Surrogate-model predictions

We ran ML-predicted r²SCAN+rVV10 on LaPd3(100) [Pm-3m] on top of LaSb(100) [Fm-3m] and found that its work of separation W_sep is 2.27 J m-2.
When Al2O3(100) [C2/m] on top of RbAu(100) [Pm-3m] is calculated with ML-predicted r²SCAN+rVV10, the work of separation W_sep is 0.44 J m-2.
We ran ML-predicted r²SCAN+rVV10 on Pm-3m TmAu(111) on C2/c SnNb2O6(001) (remark: this method failed a lab check: work of separation) and found that its work of separation W_sep is 2.48 J m-2.